# Estimates from a network trained on simulations for materials that may not exist

At the ML-r2SCAN with HSE06's shift level, Si₀.₅₉Na₀.₁₆La₀.₁₃Al₀.₁₂O₁.₆₃₅ glass (remark: a learned potential made the glass; this method failed a lab check) shows an estimated Tauc gap of 6.59 eV.
At the ML-r2SCAN level, HfOSe in P2₁3 shows a formation energy of -2.62 eV/atom.
According to ML-HSEsol, copper beryllium gallium telluride (CuBe₂GaTe₄) in P1̄ has a static dielectric constant of 9.7.
According to ML-r2SCAN with HSE06 band edges, O on S's site in CoSbS in Pbca (in the growth that favours it most) (remark: further charges may be stable) has a formation energy with Fermi level in mid gap of 1.37 eV.
At the ML-r2SCAN level, the (100) face of platinum aluminum phosphide (Pt₅AlP) in P4/mmm shows a work function of 4.99 eV.
At the ML-r2SCAN level, amorphous SiO2/HfO2 with an oxide layer of 50% Ac and 50% Th (remark: a learned potential made the glass; this method failed a lab check; the HfO2 is largely crystalline) shows a threshold shift of -0.509 V.
According to ML-r2SCAN, crystalline Zr3HfC4 on amorphous Al2O3 (remark: a learned potential made the glass; this method failed a lab check) has an effective work function of 4.50 eV.
According to ML-r2SCAN+rVV10, C₂₆H₃₄N₂O₄ in P1̄ (remark: without LO-TO splitting) has a highest zone-center phonon of 3200 cm-1.
According to ML-HSE06 with spin–orbit coupling, the Cd₀.₅Zn₀.₅Se/Ga₀.₅In₀.₅As interface, (001) orientation, at the in-plane lattice constant of GaAs (remark: this method failed a lab check) has an electron barrier from the first layer into the second of -0.06 eV.
At the ML model of the study of adsorption in HSE06 (starting from r2SCAN's structures) level, the (001) surface of Ti2Si5Pt5 in C2/m shows an adsorption energy of CO by HSE06 of -0.73 eV.
According to ML-r2SCAN, the Ti₃SiC₂/CdS (0001̄) metal-semiconductor junction has an interface energy of -2.29 J/m².
At the ML-r2SCAN+rVV10 with HSE06 band edges level, Pnma SrSnO3(010) on P63/mmc MoSe2(0001) shows a valence offset (film less substrate) of -1.27 eV.
According to ML-r2SCAN, Ti5Be3GaFeNi6 in P4/mmm has a resistivity at 300 K of 42.8 μΩ cm.
According to ML-r2SCAN, the (11-1) surface of MgSiO3 in C2/c (from the bulk band edges) has an ionization potential of 7.74 eV.
According to ML-r2SCAN with HSE06 band edges, an Al substitutional on Ge (Al_Ge) in CaGeO₃ garnet (remark: further charges may be stable) has a transition level above valence band (0/-1) of 1.24 eV.
According to an ML model of a dielectric-dependent hybrid with spin–orbit coupling, the Ba₀.₅Sr₀.₅Sn₀.₅Ge₀.₅O₃/NaTaO₃ interface, (001) orientation, at the in-plane lattice constant of BaTi₀.₅Ge₀.₅O₃ (remark: this method failed a lab check) has an electron barrier from the first layer into the second of 1.41 eV.
According to ML-r2SCAN, monoclinic VAg₃O₄ has an electronic permittivity of 5.63.
At the ML-r2SCAN+rVV10 level, a neutral vacancy on the Sb sublattice (V_Sb) in Rh₈Li₄SbS₃ in Pm3̄m (antimony-rich environment) shows a formation energy of 3.64 eV.
According to ML-r2SCAN, rhodium containing dissolved cobalt at 600 kelvin has a free energy of segregation to grain boundaries of -0.18 eV.
At the ML-r2SCAN+U level, barium rhodium protactinium oxide (Ba₂RhPaO₆) in Fm3̄m (remark: without LO-TO splitting) shows a highest zone-center phonon of 772 cm-1.
At the ML-r2SCAN level, PtAlTl in Pnma shows a bulk modulus of 82 GPa.
At the ML-optB86b-vdW level, TbTeSe₂ in Cmcm (remark: 4f levels left out) shows an estimated band gap of 0.00 eV.
According to ML-r2SCAN, TaSbO₅ in P2₁/m has a bulk modulus of 154 GPa.
According to ML-r2SCAN, intermetallic Ti₄Cu₄Hg in I4/mmm has a plasma frequency of 2.88 eV.
At the ML-HSE06 with spin–orbit coupling level, the Si/Mg₀.₇₅Cd₀.₂₅S interface, (001) orientation, at the in-plane lattice constant of Ge (remark: this method failed a lab check) shows an electron barrier from the first layer into the second of 0.59 eV.
According to ML-r2SCAN+rVV10 with HSE06 band edges, single-layer WS₂ on a Ca₂N electrode (remark: this method failed a lab check) has an electron barrier of 0.42 eV.
At the ML-r2SCAN level, the (131) face of strontium zirconium oxide (SrZr₂O₅) in Cmcm shows a surface energy of 0.98 J/m2.
At the ML model of a dielectric-dependent hybrid with spin–orbit coupling level, the β-Al₀.₂₅In₀.₅Ga₁.₂₅O₃/β-Al₀.₇₅In₀.₅Ga₀.₇₅O₃ interface, (001) orientation, at the in-plane lattice constant of β-Ga₂O₃ (remark: this method failed a lab check) shows an electron barrier from the first layer into the second of 0.24 eV.
According to ML-r2SCAN+U, a single Sb ↔ Bi site swap in BiBaSb₂O₅ in P4/mmm (charge: 0) has an energy to exchange two nearby atoms of 0.27 eV.
At the ML-r2SCAN+rVV10 level, N₀.₅₈Si₀.₄₂ glass (ρ = 2.671 g/cm³) (remark: a learned potential made the glass) shows a Young's modulus of 264 GPa.
According to an ML model of a learned potential, amorphous Ge81Y19 oxide has a density of 3.75 g/cm³.
According to ML-r2SCAN, Rh₂Sn₆Cu₃Fe₃Ba in Cmcm has a formation energy of -0.17 eV/atom.